Estimated by a model fitted to DFT

ML-HSE06 predicts that B occupying one Al site next to interstitial Al in α-Al2O3 (R-3c) has a complex binding energy for total charge -1 of 4.48 eV.
estimated HSE06 predicts that N at an interstitial site paired with Ni at an interstitial site at nearest-neighbour distance in c-Si (remark: shallow levels aren't counted) has a ε(0/-1) above the valence band maximum of 0.76 eV.